# Values estimated by a neural network for real and hypothetical materials

HfSn2GeO8 in I-42m | ML-r2SCAN | estimated band gap 2.7 eV
Na2ZnSe2 in P21/c | ML-TASK | estimated band gap 3.5 eV